Estimates, from a fitted model

For each compound: ML-estimated mean atomic volume [Å³]; ML-estimated incompressibility [gigapascals]; ML-estimated point of fusion [K]
C2/c K2Te4MoO12: 16.3, 34.1, 939
SmCr3Bi4O12: 12.9, 114, 1597
BiB3H4O8: 10.1, 35.7, 774
Ca2CeGe4O12: 13.3, 111, 1557
NaH4Al3ClO4: 12.3, 39.6, 1058
Li3SmO4: 10.6, 91, 1564
Pr2Ti3Si4: 18.7, 106, 2011
Fe2Mo0.85Zr0.15B4: 8.7, 261, 2096